Estimated by a model fitted to DFT

[ML-predicted r²SCAN+rVV10] orthorhombic Ba₃P₄(110)/cubic CdSe(100) interface: work of interfacial separation = 0.87 J/m2
[ML-predicted r²SCAN+rVV10] D0a TaNi₃(010)/monoclinic SrBi₂O₄(100) interface (remark: this method failed a lab check: work of separation): work of interfacial separation = 1.51 J/m2
[ML-predicted r²SCAN+rVV10] P4/mmm TiAl(001) on Pnnm FeP2(101) (remark: this method failed a lab check: work of separation): work of interfacial separation = 5.45 J/m2
[ML-predicted r²SCAN+rVV10] cubic LuPd(110)/hexagonal Zr(101̄1) interface: work of interfacial separation = 2.79 J/m2
[ML-predicted r²SCAN+rVV10] SiO₂(001) (I4̄2d)/cubic Na₂Se(110) interface: work of interfacial separation = 1.35 J/m2
[ML-predicted r²SCAN+rVV10] cubic MgAu(100)/zircon-type TbVO₄(110) interface (remark: this method failed a lab check: work of separation): work of interfacial separation = 1.43 J/m2
[ML-predicted r²SCAN+rVV10] cubic TiC(100)/orthorhombic CaCl₂(100) interface (remark: this method failed a lab check: work of separation): work of interfacial separation = 0.23 J/m2
[ML-predicted r²SCAN+rVV10] hexagonal MoSe₂(0001)/cubic PbS(111) interface: work of interfacial separation = 0.28 J/m2
[ML-predicted r²SCAN+rVV10] P63/mmc Mg(10-10) on P213 CoSi(111): work of interfacial separation = 2.72 J/m2
[ML-predicted r²SCAN+rVV10] orthorhombic MoP₂(010)/α-Cr₂O₃(101̄1) interface (remark: this method failed a lab check: work of separation): work of interfacial separation = 1.46 J/m2
[ML-predicted r²SCAN+rVV10] orthorhombic CoB(001)/hexagonal Cr₂AlC(0001) interface: work of interfacial separation = 5.14 J/m2
[ML-predicted r²SCAN+rVV10] cubic Nb₃Sn(111)/TiSi₂(010) (Fddd) interface: work of interfacial separation = 3.68 J/m2
[ML-predicted r²SCAN+rVV10] hexagonal YGa₂(101̄1)/tetragonal FePt(100) interface: work of interfacial separation = 3.31 J/m2
[ML-predicted r²SCAN+rVV10] cubic ScSb(100)/matlockite-type PbBrF(001) interface (remark: this method failed a lab check: work of separation): work of interfacial separation = 0.63 J/m2
[ML-predicted r²SCAN+rVV10] orthorhombic Ru₂Si(010)/hexagonal WB₂(0001) interface: work of interfacial separation = 5.74 J/m2
[ML-predicted r²SCAN+rVV10] orthorhombic Ru₂Si(100)/cubic HoTl(110) interface: work of interfacial separation = 3.68 J/m2